Learned estimates of DFT results for known or invented materials:

interface between NiAl and InAlAs<sub>2</sub>(001)
functional: ML-DFT (r2SCAN)
interface energy: 1.30 J/m²

CaSn3 on BAs(110)
functional: ML-DFT (r2SCAN)
interface energy: 0.44 J/m²

interface between Hf<sub>2</sub>Si and GaSb(100)
functional: ML-DFT (r2SCAN)
interface energy: 0.88 J/m²

interface between PdSn and H-terminated diamond(111)
functional: ML-DFT (r2SCAN)
interface energy: -0.04 J/m²